Learned estimates of DFT results for known or invented materials:

With ML-DFT (r2SCAN), we obtain for a single Ge ↔ Th site swap in ThGe [P2$_1$3, no. 198] (charge: 0) an energy cost of swapping two nearby atoms of 4.6 eV.
Calculations on Ag and Ga on each other's sites in La3Ag2Ga7 [R-3m] (charge: 0) with ML-DFT (r2SCAN) yield an energy cost of swapping two nearby atoms of 0.1 eV.
Calculations on S and Al on each other's sites in AlInB3P3S14 [P-1] (charge: 0) with ML-r2SCAN+rVV10 yield an energy cost of swapping two nearby atoms of 3.3 eV.
Calculations on a single Cd ↔ Na site swap in Na$_2$CdHfF$_8$ [P2$_1$, no. 4] (charge: 0) with ML-r2SCAN+U yield an energy cost of swapping two nearby atoms of 0.4 eV.
With ML-DFT (r2SCAN), we obtain for a single Cd ↔ Zn site swap in ordered Cd$_{0.8}$Zn$_{0.2}$Se [R3m, no. 160] (charge: 0) an energy cost of swapping two nearby atoms of -0.1 eV.
With ML-DFT (r2SCAN), we obtain for a single Ge ↔ Y site swap in Y$_{11}$Ge$_{10}$ [I4/mmm, no. 139] (charge: 0) an energy cost of swapping two nearby atoms of 2.8 eV.
Calculations on a single Sc ↔ Y site swap in YSc$_6$Zr$_2$ [P$\bar{6}$m2, no. 187] (charge: 0) with ML-DFT (r2SCAN) yield an energy cost of swapping two nearby atoms of 0.0 eV.
Calculations on a single In ↔ O site swap in GdInO$_2$ [Pmmn, no. 59] (charge: 0) with ML-r2SCAN+U yield an energy cost of swapping two nearby atoms of 5.7 eV.
With ML-DFT (r2SCAN), we obtain for Lu and Al on each other's sites in LuMnAlGe [Cmcm] (charge: 0) an energy cost of swapping two nearby atoms of 2.0 eV.
With ML-DFT (r2SCAN), we obtain for a single Sn ↔ U site swap in U$_3$Ir$_3$Sn$_4$ [I$\bar{4}$3d, no. 220] (charge: 0) an energy cost of swapping two nearby atoms of 1.9 eV.
With ML-DFT (r2SCAN), we obtain for a single Au ↔ Cu site swap in CaAuCuSi$_2$ [I$\bar{4}$m2, no. 119] (charge: 0) an energy cost of swapping two nearby atoms of 0.1 eV.
With ML-DFT (r2SCAN), we obtain for a single Ge ↔ Sc site swap in Y$_3$Sc$_2$Zn$_6$SnGe$_4$ [P6$_3$/mmc, no. 194] (charge: 0) an energy cost of swapping two nearby atoms of 3.3 eV.
Calculations on a single Co ↔ Ga site swap in VCoGa [P$\bar{6}$2m, no. 189] (charge: 0) with ML-DFT (r2SCAN) yield an energy cost of swapping two nearby atoms of 0.9 eV.
Calculations on a single Y ↔ Cd site swap in Y$_2$CdSe$_4$ [Fd$\bar{3}$m, no. 227] (charge: 0) with ML-r2SCAN+rVV10 yield an energy cost of swapping two nearby atoms of 1.4 eV.
With ML-DFT (r2SCAN), we obtain for a single Ge ↔ O site swap in lutetium pyrogermanate [P$\bar{1}$, no. 2] (charge: 0) an energy cost of swapping two nearby atoms of 7.8 eV.
Calculations on Si and Ni on each other's sites in LaNiSiC [P4mm] (charge: 0) with ML-DFT (r2SCAN) yield an energy cost of swapping two nearby atoms of 1.8 eV.
Calculations on a single Au ↔ Cu site swap in CaAu$_{11}$Cu [C2/m, no. 12] (charge: 0) with ML-DFT (r2SCAN) yield an energy cost of swapping two nearby atoms of 0.1 eV.
Calculations on a single Sb ↔ Pd site swap in PdSbS [P2$_1$3, no. 198] (charge: 0) with ML-DFT (r2SCAN) yield an energy cost of swapping two nearby atoms of 2.6 eV.
With ML-r2SCAN+rVV10, we obtain for a single Cr ↔ Ir site swap in Th$_8$Cr$_3$IrSe$_4$ [R$\bar{3}$m, no. 166] (charge: 0) an energy cost of swapping two nearby atoms of 0.1 eV.
Calculations on Au and Pd on each other's sites in Au3PdSi4 [P21/m] (charge: 0) with ML-DFT (r2SCAN) yield an energy cost of swapping two nearby atoms of 0.1 eV.
Calculations on a single Al ↔ Ni site swap in Ni$_{12}$Al$_{11}$Si [P3, no. 143] (charge: 0) with ML-DFT (r2SCAN) yield an energy cost of swapping two nearby atoms of 1.5 eV.
With ML-DFT (r2SCAN), we obtain for a single Hf ↔ Be site swap in Hf$_4$BeN$_2$ [Cmcm, no. 63] (charge: 0) an energy cost of swapping two nearby atoms of 5.4 eV.
With ML-DFT (r2SCAN), we obtain for a single Ni ↔ Mn site swap in MnNiGe [Pnma, no. 62] (charge: 0) an energy cost of swapping two nearby atoms of 1.0 eV.
Calculations on a single Mg ↔ Si site swap in Mg$_2$PtSi [P6$_3$/mmc, no. 194] (charge: 0) with ML-DFT (r2SCAN) yield an energy cost of swapping two nearby atoms of 1.3 eV.
Calculations on a single Ca ↔ Pd site swap in Ca$_8$MgPd$_2$ [C2/m, no. 12] (charge: 0) with ML-DFT (r2SCAN) yield an energy cost of swapping two nearby atoms of 1.7 eV.
Calculations on a single Cd ↔ Bi site swap in RbCd$_4$Bi$_3$ [P4/mmm, no. 123] (charge: 0) with ML-DFT (r2SCAN) yield an energy cost of swapping two nearby atoms of 1.3 eV.
With ML-DFT (r2SCAN), we obtain for a single Hf ↔ Ti site swap in ordered Hf$_{0.75}$Ti$_{0.25}$O$_2$ [P$\bar{1}$, no. 2] (charge: 0) an energy cost of swapping two nearby atoms of -0.1 eV.
Calculations on a single Se ↔ V site swap in V$_3$Se [Pm$\bar{3}$n, no. 223] (charge: 0) with ML-DFT (r2SCAN) yield an energy cost of swapping two nearby atoms of 3.2 eV.
Calculations on a single Ge ↔ Te site swap in CdGeTeO$_6$ [P$\bar{3}$1c, no. 163] (charge: 0) with ML-DFT (r2SCAN) yield an energy cost of swapping two nearby atoms of 1.5 eV.
With ML-DFT (r2SCAN), we obtain for a single Ni ↔ Pd site swap in NiPdGa$_2$ [P2$_1$/m, no. 11] (charge: 0) an energy cost of swapping two nearby atoms of 0.2 eV.
Calculations on a single Ti ↔ Th site swap in ThTi$_7$C$_8$ [P2$_1$/c, no. 14] (charge: 0) with ML-DFT (r2SCAN) yield an energy cost of swapping two nearby atoms of 0.1 eV.
Calculations on a single In ↔ Sb site swap in indium(III) antimonide [F$\bar{4}$3m, no. 216] (charge: 0) with ML-r2SCAN+rVV10 yield an energy cost of swapping two nearby atoms of 1.8 eV.